# Surrogate-model predictions for materials that may not exist

Calculations on cubic TiIr3(100)/α-BiNbO4(010) with ML-r2SCAN+rVV10 (remark: this method failed a lab check) yield a work of interfacial separation of 1.79 J/m².

With ML-r2SCAN, we obtain for amorphous As19B32H31N18 (ρ = 1.845 g/cm³) (remark: a learned potential made the glass) an ε(0) of 7.14.

Calculations on interstitial H in Ga4Sb3As (P-43m) with an ML model of the study of a defect (r2SCAN+rVV10, against HSE06's band edges) (remark: further charges may be stable) yield an E_f(defect) at EF = (EV + EC)/2 for the most favorable chemical potentials of 1.88 eV.

With ML-r2SCAN, we obtain for the (110) surface of Ti3Zn3C (Fd-3m) a surface formation energy of 2.16 J/m².

Calculations on CdInPS (11-20) (R3m) (from the bulk band edges) with ML-r2SCAN+rVV10 yield an ionization potential of 5.66 eV.

With ML-r2SCAN, we obtain for amorphous Sb85Sn15 oxide (remark: a learned potential made the glass) an ε(0) of 15.0.

With ML-r2SCAN+rVV10 with HSE06 band edges, we obtain for single-layer MoSi2N4 supported on Sn(101) (remark: this method failed a lab check) an electron Schottky barrier of 0.44 eV.

With ML-r2SCAN+rVV10 with HSE06 band edges, we obtain for the tetragonal ZrO2(100)/orthorhombic Ca2Si(001) interface a valence band offset (ZrO2 relative to Ca2Si) of -4.73 eV.

Calculations on the (001) surface of Ti2Ta3Mo (P-1) with ML-r2SCAN yield a surface formation energy of 2.47 J/m².

Calculations on a film of Ni(001) on FeB-structured TiSi(001) with ML-r2SCAN+rVV10 (remark: this method failed a lab check) yield a work of separation (WoS) of 4.30 J/m².

With ML-r2SCAN+U and HSE06, we obtain for manaksite (KMnNaO10Si4) a static dielectric constant of 6.15.

With ML-r2SCAN+rVV10, we obtain for Br6Fr2GdTl (Fm-3m) a hole mass of 0.71 m0.

With ML-r2SCAN, we obtain for IrCoZn6 (Pmm2) a bulk modulus B of 136 GPa.

With ML-r2SCAN, we obtain for aluminum containing dissolved ruthenium at 400 kelvin a ΔG_seg at grain boundaries of -0.49 eV.

With ML-r2SCAN+rVV10, we obtain for Cu7K5O20Rb7 (0001) (P63/mmc) a surface formation energy of 0.34 J/m².

Calculations on interstitial H in Hf3GeO8 (P-43m) with an ML model of the study of a defect (r2SCAN, against HSE06's band edges) (remark: further charges may be stable) yield an E_f(defect) at EF = (EV + EC)/2 for the most favorable chemical potentials of 1.41 eV.

Calculations on a Pd-for-Zn substitution (Pd_Zn) in CdS2Zn (P-4m2) with ML-HSE06 (remark: further charges may be stable) yield a (0/-) charge transition level above the VBM of 1.80 eV.

With ML-r2SCAN+rVV10, we obtain for amorphous Si0.51K0.23P0.17Na0.09O1.605 (remark: a learned potential made the glass) an E-modulus of 37.1 GPa.

With ML-r2SCAN, we obtain for molybdenum containing dissolved rhenium at 900 kelvin a ΔG_seg at grain boundaries of -0.27 eV.

With ML-r2SCAN+rVV10 with HSE06 band edges, we obtain for the monoclinic Ga2O3(100)/rhombohedral BaTiO3(11-20) interface a valence band offset (Ga2O3 relative to BaTiO3) of 0.17 eV.

Calculations on B2RhSc3 (P63/mmc) with ML-r2SCAN yield a free-carrier plasma frequency of 3.39 eV.

Calculations on tetragonal Ni3P(110)/trigonal Sm2O2Se(01-11) with ML-r2SCAN+rVV10 (remark: this method failed a lab check) yield a work of interfacial separation of 1.21 J/m².

Calculations on migration of the La vacancy in ILaO3 (P63cm) (ion charge: 3, path: the easiest) with ML-r2SCAN on a learned potential's paths yield a migration energy of 2.28 eV.

With ML-HSE06, we obtain for Dy2FeO14S2Te2 (P-1) an ε∞ of 3.19.